These calculated values have been blurred a little, so none is exact.

According to approximate HSE06, the transition level ε(0/1−) measured from the VBM for Al_Sc-Al_Sc in cubic Sc2O3 (Ia-3) equals about 6.0 eV.
For Ag migration by the vacancy mechanism in Mo (Im-3m, bcc, on Mo's site, paired with a vacancy of Mo), approximate r2SCAN gives the Q (diffusion) as about 3.89 eV.
In approximate PBE0, the binding energy E_b (positive if bound) for Hf_Al^1+ + V_La^3- → (Hf_Al–V_La)^2- associated with V_La-Hf_Al in rhombohedral LaAlO3 is 0.3 eV.
In approximate HSE06, the migration barrier for 3D diffusion associated with Ag migration by the interstitial mechanism in YOF (R-3m, rhombohedral, charge +1) is 3.01 eV.
As for iron platinum (100)/calcium cyanamide (01-12) (remark: this method failed a lab check: a barrier's change between two metals on one substrate), the n-type barrier height with approximate r2SCAN+rVV10 with HSE06 band edges comes out at about 2.4 eV.
Here the activation barrier for 3D migration (upper bound) for interstitial Br diffusion in ordered zincblende InGaAs2 (1- charge state) is given by approximate r2SCAN as 1.4 eV.
The approximate HSE06 + spin-orbit coupling prediction for the valence band offset ΔE_v (positive if lower in Al0.875Ga0.125As0.9375P0.0625) of the In0.4375Ga0.5625P/Al0.875Ga0.125As0.9375P0.0625 heterojunction, strained to GaAs (110) is 0.0 eV.
[approximate r2SCAN+rVV10 with HSE06 band edges] The conduction band offset ΔE_c (positive if lower in ZrSe3) for a tin diselenide/zirconium triselenide van der Waals heterostructure is -0.20 eV.
Evaluating the binding energy E_b (positive if bound) for neutral pair from neutral constituents for V_Si-Ge_Si in alpha-quartz SiO2 (P3221) (remark: Ge_Si–v_Si can rearrange into a lower defect) with approximate HSE06 gives about 0.62 eV.
Note that the approximate r2SCAN vacancy formation energy (VFE) for Pd migration by the vacancy mechanism in Ru (P63/mmc, hcp, on Ru's site, paired with a vacancy of Ru) is about 3.84 eV.
Evaluating the metastable transition level ε(1−/2−) measured from the VBM for O_i-Y_Al in α-Al2O3 (remark: Y_Al–O_i(-2) is lower with its parts further apart) with approximate HSE06 gives about 4.17 eV.
For the transfer energy from bulk Si to bulk Ge of Tl in place of Ge or Si at the interface of Ge on Si(001) (1.69×10¹⁴ per cm²), approximate HSE06 yields about -0.55 eV.
System: phosphorus occupying the antimony site at the boundary between the InAs layer and the underlying GaSb(001) (sheet concentration of 1.33×10¹⁴ atoms/cm²); functional: approximate HSE06; change in the band offsets of InAs relative to GaSb: about 0.0 eV.
